At the ML-r2SCAN level, La12Ni5Zn (space group Immm) shows a cohesive energy of 4.19 eV/atom.

According to ML-r2SCAN, Mn₂Pt₉Ga (space group P4/mmm) has a largest spin moment within a sphere of 4.07 μB.

At the ML-r²SCAN+rVV10 level, La4RbAsSe2 (space group P2/m) shows a transverse sound speed of 2.08 km/s.

According to ML-r²SCAN+rVV10, Zr7InBr12 (space group R-3) has a Poisson ratio of 0.241.

At the ML-r2SCAN level, Ti3VRh2 (space group Cmmm) shows an elastic constant (C13) of 132 GPa.

According to ML-r2SCAN, Y₂IrAu (space group Amm2) has an interband ε2 (3 eV) of 12.5.

According to ML-r²SCAN+U, CaLaMn₂Se₆ (space group Pmn2₁) has a Debye temperature of 253 K.

At the ML-r²SCAN+rVV10 and r²SCAN level, sulfur trioxide (SO₃) (space group P2₁/c) shows a mean longitudinal polar phonon of 75.8 meV.

According to ML-r2SCAN, Li4Ti3Ga (space group Pmc21) has a transverse sound speed of 3.16 km/s.

According to ML-r²SCAN+U, Th₂Pa₂O₉ (space group P-3m1) (for T = 300 K) has a tunnelling percent of conductivity of 7.8.

According to ML-r²SCAN with HSE06 band edges, S on N's site in Er5Tl4WS4NO7 (space group Imm2) (in the growth that favours it most) (remark: further charges may be stable) has a formation energy with Fermi level at valence band top (charge 0) of 1.82 eV.

At the ML-r²SCAN+rVV10 level, Nb₂NiTe₆ (space group C2/m) shows a Debye temperature of 168 K.